Estimates, from a fitted model

# ML-estimated highest optical mode frequency [cm⁻¹]; ML-estimated bulk modulus B [gigapascals]; ML-estimated heat conductivity [W/(cm K)]; ML-estimated volume per atom [Å³]; ML-estimated Debye temperature [K]
Sr2.7Ba0.3Te3O4, 527 47 0.0151 23 239
MgTl2Cl4, 258 20 0.0059 28 160
Ga3Cr2Li3Na2S10, 423 48 0.0154 18.7 338
La4N2O3, 573 100 0.0219 17.7 314
DySi2AsO8, 1072 150 0.057 11.9 550
Ce5B4, 607 60 0.056 20 254
GaCa2SiP, 418 57 0.0241 23 388
Al2C3N6, 2314 80 0.088 11.5 611
GaSr2PO6, 963 170 0.0385 11.2 551
TaRb3S8, 488 19 0.0085 27 177
Bi2O6Se (P42/mnm, no. 136), 847 100 0.0173 13.9 299
InKO2 (R-3m, no. 166), 485 100 0.061 14.3 415
AlCsC2, 1392 32 0.074 23 242
Be3Nd4O8, 771 150 0.0308 12.0 450
CoMnLa2S6, 368 69 0.0125 20 288
SrNa9Cd2P3As2, 268 34 0.0122 24 291
K2NiI4, 227 11 0.0072 39 117
NbAg3O4, 749 90 0.0113 14.4 197
Ca6Ge2BrN, 407 49 0.0121 25 360
Ba3S2F2, 272 50 0.0191 26 259
Si1.2Ge1.8N4, 996 210 0.263 11.3 724
Rb4N23, 2171 18 0.0178 16.5 220
Y0.8Sc0.2CuS3, 417 68 0.0129 19.9 313
ZnRbCl3, 313 16 0.0072 28 174